These calculated values have been blurred a little, so none is exact.

Here the binding energy of the complex (N<sub>O</sub> (q = -1) + Sn<sub>In</sub> (q = +1) → (N<sub>O</sub>-Sn<sub>In</sub>) (q = 0), energy cost of separating the pair) for N on O's site next to Sn on In's site in InGaZnO4 (P2/m, an ordered alloy) is given by approximate PBE0 as 0.80 eV.
The approximate DFT (r2SCAN) functional places the binding energy of the complex (Mg<sub>Hf</sub> (q = -2) + N<sub>O</sub> (q = +3) → (Mg<sub>Hf</sub>-N<sub>O</sub>) (q = +1), energy cost of separating the pair) for the (N<sub>O</sub> + Mg<sub>Hf</sub>) complex in m-hafnium(IV) oxide (remark: the host may rearrange around N_O(+3)) at about 2.01 eV.
For the (H<sub>i</sub> + H<sub>i</sub>) complex in wurtzite beryllium monoxide (P6<sub>3</sub>mc), approximate DFT (r2SCAN) gives the binding energy of the complex (H<sub>i</sub> (q = -1) + H<sub>i</sub> (q = +1) → (H<sub>i</sub>-H<sub>i</sub>) (q = 0), energy cost of separating the pair) as 2.5 eV.
In the case of the (Si<sub>Ga</sub> + C<sub>N</sub>) complex in wurtzite gallium mononitride (P6<sub>3</sub>mc), the binding energy of the complex (E<sub>F</sub> = E<sub>v</sub> + E<sub>g</sub>/2, energy cost of separating the pair) from approximate hybrid DFT (HSE06) is about 0.90 eV.
Our approximate hybrid DFT (HSE06) estimate of the binding energy of the complex (E<sub>F</sub> = E<sub>v</sub> + E<sub>g</sub>/2, energy cost of separating the pair) for the (Fe<sub>i</sub> + B<sub>Si</sub>) complex in diamond cubic elemental silicon (Fd-3m) is 1.17 eV.
For the binding energy of the complex (Ba<sub>Hf</sub> (q = -2) + Vac<sub>O</sub> (q = 0) → (Ba<sub>Hf</sub>-Vac<sub>O</sub>) (q = -2), energy cost of separating the pair) for the (Vac<sub>O</sub> + Ba<sub>Hf</sub>) complex in monoclinic hafnium(IV) oxide, the approximate DFT (r2SCAN) value is 0.75 eV.
The approximate DFT (r2SCAN) data give the binding energy of the complex (N<sub>Se</sub> (q = -1) + P<sub>Se</sub> (q = -1) → (N<sub>Se</sub>-P<sub>Se</sub>) (q = -2), energy cost of separating the pair) for the (P<sub>Se</sub> + N<sub>Se</sub>) complex in 2H-tungsten(IV) selenide (P6<sub>3</sub>/mmc) (remark: N_Se–P_Se(-2) has its parts in two layers) as 0.0 eV.
The table lists the approximate PBE0 binding energy of the complex (N<sub>O</sub> (q = +2) + Vac<sub>Al</sub> (q = +1) → (N<sub>O</sub>-Vac<sub>Al</sub>) (q = +3), energy cost of separating the pair) for the (Vac<sub>Al</sub> + N<sub>O</sub>) complex in θ-aluminum(III) oxide (remark: N_O–v_Al can rearrange into a lower defect; the host may rearrange around v_Al(+1)) as 6.20 eV.
If you need the binding energy of the complex (Sc<sub>Hf</sub> (q = -1) + W<sub>Hf</sub> (q = -1) → (Sc<sub>Hf</sub>-W<sub>Hf</sub>) (q = -2), energy cost of separating the pair) for the (W<sub>Hf</sub> + Sc<sub>Hf</sub>) complex in monoclinic hafnium(IV) oxide (P2<sub>1</sub>/c), approximate PBE0 gives 0.15 eV.
At the approximate hybrid DFT (HSE06) level, the binding energy of the complex (E<sub>F</sub> = E<sub>v</sub> + E<sub>g</sub>/2, energy cost of separating the pair) for the (S<sub>O</sub> + Mg<sub>Si</sub>) complex in low quartz (silicon(IV) oxide) is about 1.3 eV.
Note that the approximate DFT (r2SCAN) binding energy of the complex (Si<sub>As</sub> (q = -1) + H<sub>i</sub> (q = +1) → (Si<sub>As</sub>-H<sub>i</sub>) (q = 0), energy cost of separating the pair) for Si on As's site next to interstitial H in zinc-blende GaAs (F-43m) is about 1.14 eV.
